Estimated by a model fitted to DFT

Fd-3m LaRu2(111) on R3m InSe(0001) by ML-estimated r2SCAN+rVV10 (remark: this method failed a lab check: work of separation) -> work per unit area to separate the interface into two free surfaces 1.39 J/m²
Al-terminated Ti2AlC(0001) (211 MAX type)–AgMg(110) interface by ML-estimated r2SCAN+rVV10 (remark: this method has passed no lab check, and failed one on pairs that react) -> reversible work per unit area to separate the interface into two free surfaces 2.15 J/m²
hexagonal NbGe2(10-10)/cubic SmRh(110) junction by ML-estimated r2SCAN+rVV10 -> work per unit area to separate the interface into two free surfaces 3.05 J/m²
trigonal AgScSe2(10-10)/orthorhombic Ca3SiO(110) junction by ML-estimated r2SCAN+rVV10 -> work per unit area to separate the interface into two free surfaces 1.31 J/m²
tetragonal K2MgH4(001)/tetragonal Mg2NF(001) junction by ML-estimated r2SCAN+rVV10 -> work per unit area to separate the interface into two free surfaces 0.82 J/m²
Pm-3m LaPd3(111) on Pm-3m YZn(111) by ML-estimated r2SCAN+rVV10 -> work per unit area to separate the interface into two free surfaces 2.55 J/m²
P6422 TaSi2(10-10) on Pnma TiSi(001) by ML-estimated r2SCAN+rVV10 -> work per unit area to separate the interface into two free surfaces 3.34 J/m²
tetragonal MnGa(001)/monoclinic CuAl(10-1) junction by ML-estimated r2SCAN+rVV10 -> work per unit area to separate the interface into two free surfaces 3.22 J/m²
cubic PdCu3(111)/tetragonal HfSiS(001) junction by ML-estimated r2SCAN+rVV10 -> work per unit area to separate the interface into two free surfaces 1.17 J/m²
LaScO3(100) (orthorhombic perovskite type)–Bi(0001) interface by ML-estimated r2SCAN+rVV10 (remark: this method failed a lab check: a work of adhesion's change between two substrates) -> reversible work per unit area to separate the interface into two free surfaces 0.44 J/m²
tetragonal Fe2B(001)/cubic AlAs(100) junction by ML-estimated r2SCAN+rVV10 (remark: this method failed a lab check: work of separation) -> work per unit area to separate the interface into two free surfaces 2.58 J/m²
NbB(010) (CrB type)–V(110) interface by ML-estimated r2SCAN+rVV10 (remark: this method has passed no lab check, and failed one on pairs that react) -> reversible work per unit area to separate the interface into two free surfaces 4.7 J/m²
P4/mmm MnAl(001) on Pnma CaSnO3(001) by ML-estimated r2SCAN+rVV10 (remark: this method failed a lab check: work of separation) -> work per unit area to separate the interface into two free surfaces 2.5 J/m²
Cmc21 Ca3Ti2O7(100) on I-42d CaGeN2(001) by ML-estimated r2SCAN+rVV10 -> work per unit area to separate the interface into two free surfaces 2.02 J/m²
Pm-3m NiAl(110) on P-3m1 Ag2BaS2(10-11) by ML-estimated r2SCAN+rVV10 (remark: this method failed a lab check: work of separation) -> work per unit area to separate the interface into two free surfaces 1.02 J/m²
hexagonal Pm(0001)/rhombohedral BaTiF6(11-20) junction by ML-estimated r2SCAN+rVV10 (remark: this method failed a lab check: work of separation) -> work per unit area to separate the interface into two free surfaces 1.61 J/m²
I4/mmm NbPd3(101) on Fm-3m Ag(111) by ML-estimated r2SCAN+rVV10 -> work per unit area to separate the interface into two free surfaces 2.77 J/m²
P63/mmc Hf2S(10-12) on Pnma BiF3(010) by ML-estimated r2SCAN+rVV10 (remark: this method failed a lab check: work of separation) -> work per unit area to separate the interface into two free surfaces 2.61 J/m²
tetragonal MoO2(100)/hexagonal CoSn(20-21) junction by ML-estimated r2SCAN+rVV10 -> work per unit area to separate the interface into two free surfaces 1.63 J/m²
Pm-3m PaIr3(111) on Pm-3m PrMg(110) by ML-estimated r2SCAN+rVV10 -> work per unit area to separate the interface into two free surfaces 3.24 J/m²
I-4 Ni3P(110) on Fm-3m CeO2(110) by ML-estimated r2SCAN+rVV10 (remark: this method failed a lab check: work of separation) -> work per unit area to separate the interface into two free surfaces 1.2 J/m²
cubic Ag(100)/tetragonal Bi2O2Se(101) junction by ML-estimated r2SCAN+rVV10 (remark: this method failed a lab check: work of separation) -> work per unit area to separate the interface into two free surfaces 0.82 J/m²
I4/m Hf5Te4(110) on P63/mmc TiSe(10-10) by ML-estimated r2SCAN+rVV10 -> work per unit area to separate the interface into two free surfaces 0.62 J/m²
tetragonal Mo2B(101)/tetragonal NbP(103) junction by ML-estimated r2SCAN+rVV10 -> work per unit area to separate the interface into two free surfaces 3.65 J/m²
GaSe(0001) [P-6m2]/orthorhombic KAs(001) junction by ML-estimated r2SCAN+rVV10 -> work per unit area to separate the interface into two free surfaces 0.29 J/m²
Fd-3m C(100) on P21/c Ba2TiO4(10-1) by ML-estimated r2SCAN+rVV10 -> work per unit area to separate the interface into two free surfaces 2.34 J/m²
hexagonal CdS(0001)A/cubic AlAs(111)A junction by ML-estimated r2SCAN+rVV10 -> work per unit area to separate the interface into two free surfaces 1.41 J/m²
rhombohedral B13C2(01-15)/monoclinic Ir4Si5(001) junction by ML-estimated r2SCAN+rVV10 -> work per unit area to separate the interface into two free surfaces 2.86 J/m²
Pnma P2O5(100) on Pnna SnWO4(010) by ML-estimated r2SCAN+rVV10 -> work per unit area to separate the interface into two free surfaces 0.21 J/m²
hexagonal YSi2(11-20)/monoclinic As2Te3(001) junction by ML-estimated r2SCAN+rVV10 (remark: this method failed a lab check: work of separation) -> work per unit area to separate the interface into two free surfaces 0.84 J/m²
tetragonal NbIr(101)/hexagonal La10Si8O3(10-10) junction by ML-estimated r2SCAN+rVV10 -> work per unit area to separate the interface into two free surfaces 3.13 J/m²
CdF2(110) (fluorite type)–Cu(111) interface by ML-estimated r2SCAN+rVV10 (remark: this method failed a lab check: a work of adhesion's change between two substrates) -> reversible work per unit area to separate the interface into two free surfaces 1.05 J/m²